Within ML-HSE06+D3, Al1 Ca1 La1 S4 in P2/c, no. 13 is found to have an estimated band gap of 2.63 eV. Co4 Cr2 Nb2 Ni3 Os7 in Pca2_1, no. 29 was studied in ML-r²SCAN, where its shear modulus equals 141 GPa. B9 Cd1 Cs2 Se9 in P-1, no. 2 was studied in ML-r²SCAN, where its hole mass equals 3.08 m_e. Within ML-r2SCAN+rVV10 with HSE06 band edges, a BeF2(10-10)/RuAl2(111) heterostructure is found to have a valence offset (film less substrate) of -7.25 eV. Within ML-HSE, As1 Br8 Cd1 Cs2 K1 in P2_1/m, no. 11 is found to have an estimated band gap of 3.44 eV. Within an ML model of a dielectric-dependent hybrid+SOC, the CaxPb1−xHfO3 (x = 0.5)/KxNa1−xTaO3 (x = 0.5) heterojunction, pseudomorphic on KTaO3(001) (remark: this method failed a lab check) is found to have an electron barrier from the first layer into the second of -1.58 eV. Within ML-r²SCAN, a (100) slab of Se5 Ta2 in Fm-3m, no. 225 is found to have an adsorption energy of H2O by r2SCAN of -0.54 eV. A (110) slab of Ba1 Cd12 Mg3 Te16 in I-43m, no. 217 was studied in ML-r²SCAN, where its surface energy equals 0.29 J/m². Within ML-r2SCAN+rVV10 with HSE06 band edges, Fe(110) on In2O3(01−12) (corundum structure) is found to have an electron barrier of -0.47 eV. Within ML-r²SCAN, a neutral Pt vacancy in PtO in P21/c (Pt-rich) is found to have a formation energy of 0.87 eV. the NiSi(011)/RbO(001) interface was studied in ML-r2SCAN+rVV10 with HSE06 band edges (remark: this method failed a lab check), where its electron barrier equals 2.67 eV. As1 Ca1 Rh4 Se1 in R-3m, no. 166 was studied in ML-HSE, where its estimated band gap equals 0.00 eV. Within ML-r²SCAN, crystalline YZrN2 in contact with ZrO2 (remark: a learned potential made the glass; this method failed a lab check) is found to have an effective work function of 3.41 eV. Within ML-DD-RSH-CAM, a vacancy on the O sublattice in Fe2 O6 W1 in P4_2/mnm, no. 136 (remark: further charges may be stable) is found to have a transition level above valence band (+1/0) of 3.44 eV. Within ML-r²SCAN, Cr3 S8 Sn1 in R-3m, no. 166 is found to have an estimated band gap of 0.00 eV. Within ML-r²SCAN, a neutral vacancy on the O sublattice in Ga1 Ge1 Li1 O6 Ti1 in P31m, no. 157 (O-rich chemical potentials) is found to have a formation energy of 4.17 eV.